# ML estimates for known or invented materials

Q: What does ML-r2SCAN+rVV10 give for Ca3GdTe4 in Cmmm?
A: The 450 nm reflectance is 24.4 %.

Task: estimate the ML-r2SCAN result for CaY3Pb4 in R-3m.
Answer: CIELAB lightness L* 78.0